# Learned estimates of DFT results for real and hypothetical materials (not first-principles results)

| Compound | Space group | Functional | Result |
|---|---|---|---|
| Cs$_{3}$Sb$_{2}$Br$_{3}$Cl$_{6}$ | I4/mmm, No. 139 | ML-r2SCAN and r2SCAN+rVV10 | electronic permittivity 4.01 |
| InZnAsSe | Pmn2$_{1}$, No. 31 | ML-GW (G0W0@r2SCAN) | predicted band gap 1.19 eV |